Predictions of a model fitted to DFT for materials that may not exist

## Pd$_{2}$LaO$_{3}$ in Pmmn
ML-DFT-r2SCAN results
formation energy: -1.8 eV/atom

## NiNbB in Pnma, Ni–B antisite pair, charge: 0
ML-DFT-r2SCAN results
energy to exchange two nearby atoms: 2.4 eV

## ordered In$_{1.0625}$Al$_{0.9375}$O$_{3}$ in P$\bar{1}$
ML-DFT-HSE06 results
electronic permittivity: 3.6

## Ba2AgInO4 in P4/mmm, neutral O vacancy, O-rich
ML-DFT-r2SCAN results
formation energy: 3.2 eV

## Ti in Im-3m, dilute W solute
ML-DFT-r2SCAN results
heat of solution from its element: 0.5 eV

## YBa$_{3}$As$_{3}$ in P2$_{1}$/c, (10$\bar{2}$) surface
ML-r²SCAN+rVV10 results
surface energy: 0.6 J/m2

## AgMg2InTe4 in I-42m, Tm on In's site, in the growth that favours it most
ML-r²SCAN+rVV10 with HSE06 band edges results
remark: further charges may be stable
formation energy with Fermi level in mid gap: 1.1 eV

## Rb2TaAuSeS4 in P21/c, (010) surface
ML-r²SCAN+rVV10 results
ionization potential: 4.9 eV

## a-Si$_{0.94}$La$_{0.06}$O$_{x}$N$_{y}$ (N/(N+O) = 0.94)
ML-r²SCAN+rVV10 results
remark: a learned potential made the glass
formation energy: -1.2 eV/atom

## Hf5Pd25Se8 in I4/m
ML-DFT-r2SCAN results
shear modulus: 29 GPa

## LaGaO$_{3}$(100) covered by Pd(111)
ML-r²SCAN+rVV10 results
remark: this method failed a lab check
work of separation: 1.4 J/m²

## a-As$_{25}$Se$_{25}$Si$_{13}$Te$_{37}$
ML-r²SCAN with HSE06's shift results
remark: a learned potential made the glass; this method failed a lab check
estimated Tauc gap: 1.1 eV

## TcNa$_{6}$F$_{12}$ in R$\bar{3}$, (11$\bar{2}$0) surface
ML-DFT-r2SCAN results
surface energy: 0.3 J/m2

## ordered GeTe$_{0.4}$S$_{1.6}$ in Cm
ML-DFT-r2SCAN results
electron effective mass: 0.8 m_e

## CsCdPSe in R3m, vacancy-mediated Cd self-diffusion, ion charge: 2, path: the easiest
ML-r²SCAN+rVV10 on a learned potential's paths results
migration barrier: 0.7 eV

## Pd$_{2}$Zr$_{4}$N in Fd$\bar{3}$m, (100) surface
ML-DFT-r2SCAN results
surface energy: 2.1 J/m2

## a-Ge$_{12}$Sb$_{51}$Te$_{37}$
ML-r²SCAN+rVV10 results
remark: a learned potential made the glass
formation energy: 0.1 eV/atom

## Co(0001) on Ti-ended Ti2SnC(0001) (211 MAX structure)
ML-r²SCAN+rVV10 results
remark: this method failed a lab check
work of separation: 4.9 J/m²

## β-Al0.5In0.25Ga1.25O3/β-Al0.5In0.5GaO3 on β-AlIn0.25Ga0.75O3(−201)
an ML model of a dielectric-dependent hybrid with spin–orbit coupling results
remark: this method failed a lab check
electron barrier from the first layer into the second: -0.2 eV

## β-Al$_{0.75}$Ga$_{1.25}$O$_{3}$/β-Al$_{1.5}$Ga$_{0.5}$O$_{3}$ (substrate: β-Al$_{1.25}$In$_{0.5}$Ga$_{0.25}$O$_{3}$($\bar{2}$01))
an ML model of a dielectric-dependent hybrid with spin–orbit coupling results
remark: this method failed a lab check
hole barrier from the first layer into the second: 0.3 eV

## Pb$_{3}$O$_{4}$(100) [Pbam] on top of ZnS(100) [F$\bar{4}$3m]
ML-r²SCAN+rVV10 results
remark: this method failed a lab check
work of separation: 0.9 J/m²

## crystalline NbPtN2 on amorphous ZrO2
ML-DFT-r2SCAN results
remark: a learned potential made the glass; this method failed a lab check
effective work function: 4.2 eV

## MgRaAsF in P4/nmm, Al$_{\mathrm{Mg}}$
ML-r²SCAN with HSE06 band edges results
remark: further charges may be stable
transition level above valence band (+1/0): 2.1 eV

## MgCa$_{2}$Ge$_{2}$O$_{7}$ in P2$_{1}$/c
ML-DFT-r2SCAN results
formation energy: -2.6 eV/atom